Surrogate-model predictions

## anti-ThCr2Si2-type La2BiO2(101)/monoclinic BiVO4(110)
ML-r2SCAN+rVV10 results
remark: this method failed a lab check: work of separation
work of interfacial separation: 1.3 J/m2

## C2/m Y2Si2O7(110) on R-3m KYS2(0001)
ML-r2SCAN+rVV10 results
work of interfacial separation: 0.3 J/m2

## orthorhombic Y3Ge4(001)/cubic SrF2(111)
ML-r2SCAN+rVV10 results
remark: this method failed a lab check: work of separation
work of interfacial separation: 0.83 J/m2

## tetragonal Pd4Se(001)/trigonal BaMg2P2(0001)
ML-r2SCAN+rVV10 results
remark: this method failed a lab check: work of separation
work of interfacial separation: 2.58 J/m2